Estimated by a model fitted to DFT

P21/m MoTe2(001) on Pnma PdGe(111) by ML-estimated r2SCAN+rVV10 → separation work 1.16 J/m²
Pd (100)/ThTe (110) by ML-estimated r2SCAN+rVV10 → separation work 3.89 J/m²
Fm-3m Ir2P(110) on I41/a BaWO4(001) by ML-estimated r2SCAN+rVV10 (remark: this method failed a lab check: work of separation) → separation work 0.65 J/m²
Pm-3n Nb3Au(111) on Pm-3m NbRh3(100) by ML-estimated r2SCAN+rVV10 → separation work 4.68 J/m²